TiN(001) on TiB(101)
functional: ML-r2SCAN+rVV10
remark: this method failed a lab check
work of separation: 2.55 J/m^2

RuAl(110) on β-gallia-type Ga2O3(100)
functional: ML-r2SCAN+rVV10
remark: this method failed a lab check
work of separation: 1.05 J/m^2

Pt(001) on KBr(001)
functional: ML-r2SCAN+rVV10
remark: this method failed a lab check
work of separation: 0.63 J/m^2

Pd(111) on Ca-ended CaZrO3(010) (orthorhombic perovskite structure)
functional: ML-r2SCAN+rVV10
remark: this method failed a lab check
work of separation: 1.28 J/m^2

Cr(110) on OsB2(110) (ruthenium diboride structure)
functional: ML-r2SCAN+rVV10
remark: this method failed a lab check
work of separation: 4.68 J/m^2

Co(0001) on Na2O(111)
functional: ML-r2SCAN+rVV10
remark: this method failed a lab check
work of separation: 0.60 J/m^2

Cu(111) on C54-type TiSi2(010)
functional: ML-r2SCAN+rVV10
remark: this method failed a lab check
work of separation: 3.07 J/m^2

Na(110) on β-gallia-type Al2O3(100)
functional: ML-r2SCAN+rVV10
remark: this method failed a lab check
work of separation: 0.30 J/m^2

Al(001) on LaGaO3(100)
functional: ML-r2SCAN+rVV10
remark: this method failed a lab check
work of separation: 1.60 J/m^2

Na(110) on Nb2O5(100)
functional: ML-r2SCAN+rVV10
remark: this method failed a lab check
work of separation: 1.32 J/m^2

Rh(111) on Mo-terminated Mo3Si(110)
functional: ML-r2SCAN+rVV10
remark: this method failed a lab check
work of separation: 5.22 J/m^2

Sb(0001) on PbWO4(101)
functional: ML-r2SCAN+rVV10
remark: this method failed a lab check
work of separation: 0.25 J/m^2